| crystal | symmetry | theory | result |
|---|---|---|---|
| Na<sub>3</sub>Mg<sub>6</sub>VP<sub>4</sub>O<sub>20</sub> | #9 | ML-HSE06 | high-frequency dielectric constant ε<sub>∞</sub> 2.59 |
| BaSrMn<sub>2</sub>O<sub>5</sub> | #123 | ML-HSE06 | high-frequency dielectric constant ε<sub>∞</sub> 4.87 |
| SrHg<sub>3</sub>Pb<sub>4</sub>F<sub>24</sub> | #2 | ML-r²SCAN and HSE06 | high-frequency dielectric constant ε<sub>∞</sub> 2.62 |
| Ge8O7S | P-1 | ML-r²SCAN and r²SCAN+rVV10 | high-frequency dielectric constant ε<sub>∞</sub> 6.59 |
| Sc<sub>3</sub>Al<sub>4</sub>InTe<sub>12</sub> | #14 | ML-r²SCAN | ε<sub>∞</sub> (r2SCAN) 7.99 |
| C<sub>26</sub>H<sub>31</sub>NO<sub>4</sub> | #1 | ML-r²SCAN | high-frequency dielectric constant ε<sub>∞</sub> 2.64 |
| GaVO3 | R3c | ML-HSE06, on the structure from r²SCAN+U | optical dielectric constant ε<sub>∞</sub> calculated with HSE06 4.79 |
| BaMnSeO6 | P312 | ML-HSE06, on the structure from r²SCAN | high-frequency dielectric constant ε<sub>∞</sub> 3.91 |